Estimates, from a fitted model

# ML-estimated bandgap [electronvolts]; ML-estimated heat of formation [eV per atom]; ML-estimated ε_∞
RbTbSe2O6, 4.73, -2.0, 3.04
BaGd2O4, 4.92, -3.6, 4.20
Al0.9Cu1.32Se1.68, 2.43, -0.68, 6.6
Mg3Ga2B2N6, 3.70, -1.0, 3.80
P1.5Ir0.5Se3, 1.66, -0.28, 9.4
CoGa2O6 (P42/mnm, no. 136), 1.52, -1.5, 6.4
BaGeMn2O6, 2.02, -2.3, 4.18
Nd3Er12S22, 2.31, -2.3, 6.5
Bi0.6La1.4Sc4O9, 4.17, -3.6, 4.75
Y3Re0.9W0.1O8, 2.09, -3.2, 4.53
Bi3Fe4K9P2, 0.45, -0.32, 7.8
P21 Nd3CrSbS7, 1.32, -1.7, 7.5
Li18GeH6Ir2O18, 1.80, -1.8, 3.22
ZrBr2.79Cl0.31, 1.04, -1.7, 7.7
HgYBaSe3, 2.27, -1.7, 6.6
In5Gd3O12, 3.80, -2.7, 4.04